Crystal	Method	n-type SBH [eV]
Zr(0001)/rock salt-type LiF(001) interface	ML-r2SCAN+rVV10 with HSE06 band edges	4.80